Machine-learning estimates, not calculations

Formula  Case  Method  Binding energy of the complex (energy cost of separating the pair) for p-type limit, E_F = E_v [eV]
4H-SiC  oxygen-titanium pair (O(i)–Ti(C))  surrogate hybrid DFT (HSE06)  1.63